BaAg2SiSe4 (I222), (010) surface; ML-RPBE; RPBE adsorption energy of O 1.0 eV
(001)-oriented monoclinic IrS2O8 surface (C2/m); ML-RPBE; RPBE adsorption energy of O 3.7 eV